Properties predicted by machine learning for possibly hypothetical materials (not first-principles results)

## ordered Mg0.5Zn0.5Se in P3m1, point defect Al_{Mg}
ML-r2SCAN+rVV10 with HSE06 band edges results
remark: further charges may be stable
transition level above valence band (+1/0): 2.73 eV

## CaPb2WO6 in P2_1/c, point defect Sn_{Pb}
ML-DFT-HSE06 results
remark: further charges may be stable
transition level above valence band (+1/0): 1.67 eV

## SrCa5O6 in C2/m, Fe on Ca's site
ML-DFT-HSE06 results
remark: further charges may be stable
transition level above valence band (+1/0): 2.37 eV

## Zn2InSbTe2 in Imm2, point defect Zn_{In}
ML-r2SCAN with HSE06 band edges results
remark: further charges may be stable
transition level above valence band (+1/0): 0.01 eV

## TaInO4 in I41/amd, interstitial H
ML-r2SCAN with HSE06 band edges results
remark: further charges may be stable
transition level above valence band (+1/0): 4.25 eV

## CaAl8Cd3O16 in Pna21, La on Ca's site
ML-r2SCAN with HSE06 band edges results
remark: further charges may be stable
transition level above valence band (+1/0): 4.56 eV

## sodium selenide in Fm-3m, point defect H_{i}
ML-r2SCAN+rVV10 with HSE06 band edges results
remark: further charges may be stable
transition level above valence band (+1/0): 1.72 eV

## Sr2In2O5 in Ima2, point defect Li_{Sr}
ML-DD-RSH-CAM results
remark: further charges may be stable
transition level above valence band (+1/0): 0.50 eV

## SrS in Fm-3m, S vacancy
ML-DFT-HSE06 results
remark: further charges may be stable
transition level above valence band (+1/0): 2.90 eV

## Li6PbZnF12 in R-3, F vacancy
ML-DD-RSH-CAM results
remark: further charges may be stable
transition level above valence band (+1/0): 6.51 eV

## NaCoTaO4 in P2_1/c, point defect V_{O}
ML-DD-RSH-CAM results
remark: further charges may be stable
transition level above valence band (+1/0): 3.79 eV

## aluminum arsenide in F-43m, point defect As_{i}
ML-r2SCAN+rVV10 with HSE06 band edges results
remark: further charges may be stable
transition level above valence band (+1/0): 0.89 eV

## CoAl2Cr3S8 in R3m, point defect Co_{Al}
ML-DFT-HSE06 results
remark: further charges may be stable
transition level above valence band (+1/0): 0.01 eV

## Ca6HfO8 in Fm-3m, point defect Zr_{Hf}
ML-r2SCAN with HSE06 band edges results
remark: further charges may be stable
transition level above valence band (+1/0): 0.79 eV

## Ba2MgGa2P4 in C2/m, point defect Ni_{Ga}
ML-r2SCAN with HSE06 band edges results
remark: further charges may be stable
transition level above valence band (+1/0): 0.16 eV

## BaPt2S3 in P4_12_12, point defect Pm_{Ba}
ML-DFT-HSE06 results
remark: further charges may be stable; 4f levels left out
transition level above valence band (+1/0): 2.03 eV